In the case of Cs3Ta9(SeO8)4, the room-temperature ML-estimated volume modulus is 93 GPa.